These calculated values have been blurred a little, so none is exact

At the approximate DFT (r2SCAN) level, H_{i} migration in θ-Al2O3 (charge state -1) shows a migration barrier (along [0 1 0]) of 1.24 eV.
At the approximate DFT (r2SCAN) level, Zn_{i} migration in anatase TiO2 (charge state +2) shows a migration barrier (in all three dimensions) of 0.42 eV.
At the approximate hybrid DFT (HSE06) level, V_{Zn}-mediated Si_{Zn} diffusion in zinc-blende ZnS (charge state 0) shows a migration barrier (in all three dimensions) of 2.24 eV.
At the approximate hybrid DFT (HSE06) level, Fe migration by the interstitial mechanism in SnO2 (P42/mnm) (rutile, charge +3, unpaired electrons: 5) shows a migration barrier (along [0 0 1]) of 0.51 eV.
At the approximate DFT (r2SCAN) level, vanadium migration by the interstitial mechanism in Si (Fd-3m) (diamond-cubic, charge 0, unpaired electrons: 1) (remark: If the spin changes on the way, to 5 unpaired electrons, the barrier in r2SCAN could be as low as 1.18 eV; In HSE06 the form with 5 unpaired electrons is 0.09 eV lower, and its own barrier is 1.00 eV; If the spin changes on the way, to 3 unpaired electrons, the barrier in r2SCAN could be as low as 1.38 eV; If the spin changes on the way, to 3 unpaired electrons, the barrier in HSE06 could be as low as 1.12 eV) shows a migration barrier (in all three dimensions) of 1.33 eV.
According to approximate DFT (r2SCAN), interstitial vanadium diffusion in rock-salt MgO (charge state +2, unpaired electrons: 3) (remark: In r2SCAN a form with the displaced host atom further from the guest, or the host further rearranged, lies up to 0.2 eV below the lowest compact form) has a migration barrier (in all three dimensions) of 0.89 eV.
At the approximate DFT (r2SCAN) level, Ge migration by the interstitial mechanism in WS2 (P63/mmc) (bulk 2H, charge 0) (remark: r2SCAN's barrier changed by -0.12 eV from the smaller supercell to the larger, so it may not be converged in the cell's size) shows a migration barrier (within the (0 0 1) plane) of 0.48 eV.
At the approximate DFT (r2SCAN) level, K_{i} migration in cuprite Cu2O (charge state +1) shows a migration barrier (in all three dimensions) of 0.49 eV.
At the approximate hybrid DFT (HSE06) level, V_{B}-mediated Zr_{B} diffusion in zinc-blende BN (charge state -2) shows a migration barrier (in all three dimensions) of 5.06 eV.
At the approximate hybrid DFT (HSE06) level, V_{O}-mediated N_{O} diffusion in zircon-type HfSiO4 (charge state +1) (remark: In r2SCAN a form with the empty site further from the guest, or the host further rearranged, lies up to 0.4 eV below the lowest compact form) shows a migration barrier (along [1 0 0]) of 1.97 eV.
According to approximate hybrid DFT (HSE06), O_{i} migration in zinc-blende ZnTe (charge state -2) has a migration barrier (in all three dimensions) of 1.86 eV.
According to approximate hybrid DFT (HSE06), Mn_{i} migration in zinc-blende InP (charge state +2, unpaired electrons: 5) has a migration barrier (in all three dimensions) of 1.1 eV.
According to approximate DFT (r2SCAN), H_{i} migration in fluorite-type CaF2 (charge state +1) has a migration barrier (in all three dimensions) of 0.45 eV.
At the approximate DFT (r2SCAN) level, Ga_{i} migration in garnet Al5Y3O12 (charge state +3) shows a migration barrier (in all three dimensions) of 1.11 eV.
According to approximate hybrid DFT (HSE06), V_{P}-mediated N_{P} diffusion in zinc-blende GaP (charge state -1) has a migration barrier (in all three dimensions) of 2.38 eV.
At the approximate DFT (r2SCAN) level, W_{i} migration in bixbyite Y2O3 (charge state +2, unpaired electrons: 2) shows a migration barrier (in all three dimensions) of 2.38 eV.
At the approximate DFT (r2SCAN) level, V_{Zr}-mediated Hf_{Zr} diffusion in monoclinic ZrO2 (charge state -4) shows a migration barrier (along [0 0 1]) of 2.93 eV.
At the approximate DFT (r2SCAN) level, F_{i} migration in rock-salt TiC shows a migration barrier (in all three dimensions) of 4.23 eV.
According to approximate DFT (r2SCAN), P migration by the interstitial mechanism in Si2N2O (Cmc21) (orthorhombic, charge -1) has a migration barrier (along [0 0 1]) of 1.87 eV.
According to approximate hybrid DFT (HSE06), Cl migration by the interstitial mechanism in GaN (P63mc) (wurtzite, charge +1) has a migration barrier (in all three dimensions) of 1.07 eV.
According to approximate DFT (r2SCAN), N_{i} migration in bulk 2H-WSe2 (charge state -1) has a migration barrier (within the (0 0 1) plane) of 2.88 eV.
At the approximate hybrid DFT (HSE06) level, S_{i} migration in bixbyite Sc2O3 (charge state -2) (remark: In r2SCAN a form with the displaced host atom further from the guest, or the host further rearranged, lies up to 1.1 eV below the lowest compact form) shows a migration barrier (in all three dimensions) of 1.43 eV.
According to approximate DFT (r2SCAN), Ga_{i} migration in wurtzite BeO (charge state +1) has a migration barrier (within the (0 0 1) plane) of 1.09 eV.
At the approximate DFT (r2SCAN) level, Ga_{i} migration in orthorhombic YF3 (charge state +3) shows a migration barrier (along [0 1 0]) of 2.01 eV.
According to approximate hybrid DFT (HSE06), Al_{i} migration in 3C-SiC (charge state +3) has a migration barrier (in all three dimensions) of 2.96 eV.
According to approximate hybrid DFT (HSE06), V_{O}-mediated F_{O} diffusion in polar orthorhombic HfO2 (charge state +3) (remark: The guest and the vacancy have formal charges of one sign, so they may repel, and be kept together only by the definition) has a migration barrier (along [0 0 1]) of 0.66 eV.
At the approximate DFT (r2SCAN) level, Au_{i} migration in bixbyite In2O3 (charge state +3) shows a migration barrier (in all three dimensions) of 1.49 eV.
At the approximate DFT (r2SCAN) level, N migration by the interstitial mechanism in SiGe (F-43m) (ordered zinc-blende, charge -1) shows a migration barrier (in all three dimensions) of 0.95 eV.
At the approximate DFT (r2SCAN) level, Ar migration by the interstitial mechanism in AlN (P63mc) (wurtzite, charge 0) (remark: r2SCAN's barrier changed by +0.46 eV from the smaller supercell to the larger, so it may not be converged in the cell's size) shows a migration barrier (within the (0 0 1) plane) of 1.61 eV.
According to approximate DFT (r2SCAN), Sb migration by the interstitial mechanism in LaAlO3 (R-3c) (rhombohedral, charge +3) has a migration barrier (in all three dimensions) of 1.36 eV.
At the approximate DFT (r2SCAN) level, V_{La}-mediated Si_{La} diffusion in hexagonal La2O3 (charge state -2) (remark: The lowest form's or the saddle's largest moves, in the smaller cell and then in HSE06, add up to over 0.8 Å, so HSE06's value is less sure) shows a migration barrier (within the (0 0 1) plane) of 2.27 eV.
At the approximate hybrid DFT (HSE06) level, P_{i} migration in α-quartz SiO2 (charge state -1) shows a migration barrier (along [0 0 1]) of 1.23 eV.